Surrogate-model predictions

[ML-r²SCAN+rVV10] Fm-3m Pt(100) on P-421c Pd4S(110): work of separation = 3.9 J/m²
[ML-r²SCAN+rVV10] SrSn(111)/SnO2(110) interface (remark: this method failed a lab check: work of separation): work of separation = 1.7 J/m²
[ML-r²SCAN+rVV10] Ta2Si(101)/PtSn2(111) interface: work of separation = 2.4 J/m²
[ML-r²SCAN+rVV10] CoSn2(110)/rhombohedral Ga2O3(10-11) interface (remark: this method failed a lab check: work of separation): work of separation = 1.7 J/m²
[ML-r²SCAN+rVV10] P63/mmc Tm(10-11) on R-3m MgAl2Se4(0001) (remark: this method failed a lab check: work of separation): work of separation = 1.3 J/m²
[ML-r²SCAN+rVV10] Ru(0001)/LaPO4(001) (monazite structure) stack (remark: this method failed a lab check: a work of adhesion's change between two substrates): work of separation = 1 J/m²
[ML-r²SCAN+rVV10] MoP(10-10)/Ti4O5(100) interface: work of separation = 2.7 J/m²
[ML-r²SCAN+rVV10] CaGeN2(001)/CaO2(001) interface: work of separation = 0.9 J/m²
[ML-r²SCAN+rVV10] Pa-3 CuS2(100) on F-43m CdS(100) (remark: this method failed a lab check: work of separation): work of separation = 0.5 J/m²
[ML-r²SCAN+rVV10] I4/mmm Cs2HgO2(101) on P42/mnm MgH2(100): work of separation = 0.2 J/m²
[ML-r²SCAN+rVV10] Ti3Al(0001)/SrZnO2(100) interface (remark: this method failed a lab check: work of separation): work of separation = 2.4 J/m²
[ML-r²SCAN+rVV10] YNi2(110)/Ta3Al2C(110) interface: work of separation = 4.5 J/m²
[ML-r²SCAN+rVV10] LaSn3(110)/MgSb2O6(001) interface (remark: this method failed a lab check: work of separation): work of separation = 3.1 J/m²
[ML-r²SCAN+rVV10] δ-NbN(100)/AgGaSe2(101) interface (remark: this method failed a lab check: work of separation): work of separation = 1.2 J/m²
[ML-r²SCAN+rVV10] BaO2(110)/Ba2ZnSb2(110) interface: work of separation = 0.5 J/m²
[ML-r²SCAN+rVV10] ZrNi3(10-10)/Ti2O(0001) interface: work of separation = 5.2 J/m²